Machine-learning estimates for real and hypothetical materials (not first-principles results)

Ca2CuZn7 [P-4m2]; ML-DFT-r2SCAN; maximum plasma frequency: 6.94 eV
La2IrGe3 [Pmm2]; ML-DFT-r2SCAN; maximum plasma frequency: 3.03 eV
Ba5 Cu1 Pt4 [R-3m]; ML-DFT-r2SCAN; maximum plasma frequency: 2.97 eV
Au22 In2 Si2 Sn1 [P4mm]; ML-DFT-r2SCAN; maximum plasma frequency: 5.72 eV
Pt1 Te5 Y7 [Cmcm]; ML-DFT-r2SCAN; maximum plasma frequency: 2.63 eV
Ga2 La8 Sr1 [Immm]; ML-DFT-r2SCAN; maximum plasma frequency: 2.49 eV
K1 La1 V4 [P6/mmm]; ML-DFT-r2SCAN; maximum plasma frequency: 3.04 eV
Ag4 As2 Ca1 [P4<sub>2</sub>/mnm]; ML-DFT-r2SCAN; maximum plasma frequency: 3.37 eV
Ga1 Mo3 Na1 Sn7 [Pmm2]; ML-r²SCAN+rVV10; maximum plasma frequency: 2.40 eV
Co2 Cu3 [R-3m]; ML-DFT-r2SCAN; maximum plasma frequency: 7.01 eV
Hf2 P2 Zr3 [C2/m]; ML-DFT-r2SCAN; maximum plasma frequency: 3.02 eV
Ca3 Sb4 [P-6m2]; ML-r²SCAN+rVV10; maximum plasma frequency: 3.73 eV
Nb2Pd9Au [P4/mmm]; ML-DFT-r2SCAN; maximum plasma frequency: 3.34 eV
MnFeB [P-62m]; ML-DFT-r2SCAN; maximum plasma frequency: 4.10 eV
Cu12 Nb1 Ru3 [P4/mmm]; ML-DFT-r2SCAN; maximum plasma frequency: 4.18 eV
Ag15 In1 Mg4 [P4/mmm]; ML-DFT-r2SCAN; maximum plasma frequency: 7.83 eV